# ML estimates for known or invented materials (not first-principles results)

[ML-r²SCAN] Sc1 Sr1 Zn4 [P6/mmm]: width of hyperbolic range = 0.000 eV
[ML-r²SCAN] Cu1 Ir4 Os3 Ru3 Ta1 [R3m]: width of hyperbolic range = 0.000 eV